Machine-learning estimates, not calculations

Crystal & Theory & Remark & Work of separation [J m-2] \\
\hline
cubic Ba₃SnO(111)/cubic GaP(111)B junction & estimated r²SCAN+rVV10 & this method failed a lab check: work of separation & 2.2 \\